# Learned estimates of DFT results for materials that may not exist

crystal	space group	method	result
ZrC	P63/mmc	ML-r2SCAN, from the Fermi surface	average plasma frequency ω_p 2.97 eV
NiCo3Ti4	No. 166	ML-r2SCAN	free-carrier plasma frequency 3.50 eV
Pb3Cu5Y6S6	No. 194	ML-r2SCAN	free-carrier plasma frequency 2.39 eV
Co16FeAs3	No. 194	ML-r2SCAN	free-carrier plasma frequency 3.31 eV
Al6Ni	No. 63	ML-r2SCAN	free-carrier plasma frequency 5.81 eV
Pt2Ru6PdSn2In	No. 160	ML-r2SCAN	free-carrier plasma frequency 3.78 eV
Ga5ZnAg6	No. 12	ML-r2SCAN	free-carrier plasma frequency 7.75 eV
InIrLi2	No. 99	ML-r2SCAN	free-carrier plasma frequency 4.36 eV
CaBaAl3	Pm-3m	ML-r2SCAN	free-carrier plasma frequency 3.42 eV
AlAgY2	No. 51	ML-r2SCAN	free-carrier plasma frequency 3.19 eV
Rh4Cu3RuSi4	P-4m2	ML-r2SCAN	free-carrier plasma frequency 4.44 eV
LaCa2Ag2	Cmcm	ML-r2SCAN	free-carrier plasma frequency 3.18 eV
ScY2Te2Se2	No. 139	ML-r2SCAN+rVV10	free-carrier plasma frequency 3.04 eV
LaTa3	R-3m	ML-r2SCAN	free-carrier plasma frequency 3.83 eV
Ir2Cu8HfLa8Sr6	No. 6	ML-r2SCAN	free-carrier plasma frequency 1.80 eV
Pd10Mn2TiZr	No. 10	ML-r2SCAN	free-carrier plasma frequency 3.02 eV